Machine-learning estimates, not calculations

{"formula": "orthorhombic ZrPtGe(100)/rhombohedral Ti8C5(01-12) interface", "xc": "estimated r2SCAN+rVV10", "work of separation [J/m²]": 2.97}